- BaTiN2 [No. 129]: ML-r2SCAN (remark: without LO-TO splitting) highest-frequency Γ mode without LO–TO splitting 767 cm⁻¹
- Sc$_2$Sn$_2$O$_7$ [#12]: ML-r2SCAN (remark: without LO-TO splitting) highest-frequency Γ mode without LO–TO splitting 856 cm⁻¹
- GaCl$_2$ [#52]: ML-r²SCAN+rVV10 (remark: without LO-TO splitting) highest-frequency Γ mode without LO–TO splitting 385 cm⁻¹
- Cu$_2$CdGeS$_4$ [#31]: ML-r2SCAN (remark: without LO-TO splitting) highest-frequency Γ mode without LO–TO splitting 389 cm⁻¹
- Na$_5$Pr$_4$Ge$_4$S$_{16}$F [#82]: ML-r2SCAN (remark: without LO-TO splitting) highest-frequency Γ mode without LO–TO splitting 416 cm⁻¹
- MgGa$_2$S$_4$ [#166]: ML-r²SCAN+rVV10 (remark: without LO-TO splitting) highest-frequency Γ mode without LO–TO splitting 467 cm⁻¹
- Sr$_2$Cu$_3$Sn$_4$Sb$_3$S$_{15}$ [#4]: ML-r²SCAN+rVV10 (remark: without LO-TO splitting) highest-frequency Γ mode without LO–TO splitting 364 cm⁻¹
- FrCs$_7$S$_{16}$N$_8$O$_{32}$F$_{16}$ [#3]: ML-PBEsol+U (remark: without LO-TO splitting) highest-frequency Γ mode without LO–TO splitting 1427 cm⁻¹